amorphous Sn–Al–Zn–O (19.4 at.% Sn, 15 at.% Al, 2.2 at.% Zn and 63.4 at.% O) | ML-r2SCAN+rVV10 (remark: a learned potential made the glass) | density: 5.44 g/cc
amorphous Mg–O–N (55.6 at.% Mg, 22.2 at.% O and 22.2 at.% N) | ML-r2SCAN+rVV10 (remark: a learned potential made the glass) | density: 2.76 g/cc
FeZrBP glass (atomic ratio Fe:Zr:B:P = 60:9:19:12) | ML-r²SCAN (remark: a learned potential made the glass) | density: 6.84 g/cc
amorphous Ti52Ta40Bi8 oxide | ML-r2SCAN+rVV10 (remark: a learned potential made the glass) | density: 6.14 g/cc
amorphous P19Se65Sb11S5 | ML-r2SCAN+rVV10 (remark: a learned potential made the glass) | density: 4.15 g/cc
amorphous Ti–Y–O–N (40.9 at.% Ti, 1.3 at.% Y, 6.4 at.% O and 51.5 at.% N) | ML-r2SCAN+rVV10 (remark: a learned potential made the glass) | density: 4.34 g/cc
amorphous Sb56Ga7Te21S16 | ML-r2SCAN+rVV10 (remark: a learned potential made the glass) | density: 5.55 g/cc
amorphous AgGeAs (atomic ratio Ag:Ge:As = 34:44:22) | ML-r2SCAN+rVV10 (remark: a learned potential made the glass) | density: 6.82 g/cc
amorphous Zr–Ba–O (32 at.% Zr, 2 at.% Ba and 66 at.% O) | ML-r2SCAN+rVV10 (remark: a learned potential made the glass) | density: 5.47 g/cc
amorphous WN (atomic ratio W:N = 58:42) | ML-r²SCAN (remark: a learned potential made the glass) | density: 15.03 g/cc
amorphous Sn–In–Ga–O (28.77 at.% Sn, 4.79 at.% In, 0.68 at.% Ga and 65.75 at.% O) | ML-r2SCAN+rVV10 (remark: a learned potential made the glass) | density: 6.61 g/cc
amorphous Ni80Zr16Co4 | ML-r²SCAN (remark: a learned potential made the glass) | density: 8.64 g/cc
amorphous ZrInS (atomic ratio Zr:In:S = 17:8:75) | ML-r2SCAN+rVV10 (remark: a learned potential made the glass) | density: 3.36 g/cc
amorphous Ga64Nb25Bi11 oxide | ML-r2SCAN+rVV10 (remark: a learned potential made the glass) | density: 5.35 g/cc
amorphous Te54Zn29Ga17 oxide | ML-r2SCAN+rVV10 (remark: a learned potential made the glass) | density: 5.43 g/cc
amorphous Sb6Se85Nb9 | ML-r2SCAN+rVV10 (remark: a learned potential made the glass) | density: 4.48 g/cc